Values estimated by a neural network (not calculations).

ML-PBEsol+U gives triclinic Ba₂SbIrO₆ in P1̄, #2 a static dielectric constant of 20.6.